Estimates, from a fitted model

ML-estimated bulk modulus K [gigapascals]:
AlV, 130
CeSeI, 35
K3AuF6, 31
Ge0.63Sn0.37Te, 34
TaNb0.03Te2, 43
EuH3, 40
Sr0.8Ba0.2S, 53
Pt3Pd10Cd, 200
orthorhombic Ca2Se3 [Pnnm, #58], 45
Ti3Si0.8Ge0.2C2, 180
Ta1.95Nb0.05Co4O9, 170
BaAl2Se4, 32
CsOSB, 16
CsOsO3, 49
Mo3Sb6.62Te0.38, 110
NiHg2F6, 80
BaKCl3, 22
Fe2CsP2, 48
orthorhombic SnTeO4 [Pnna, #52], 57
LiGaGe2O6 [C2/c], 110
Sb2Ge2Er5MoAs6, 90
CdNb2Sr3O9, 140
CaHF, 62
FeLaCO, 110
Ba2CaCdSb12Rh4, 74
AuNiSeO5F, 52
YOI, 38
Sm2MnO5, 160
Ga3Ge2, 65
MgKCl3, 29
DyH2S4, 33
Tb4Yb2O9, 140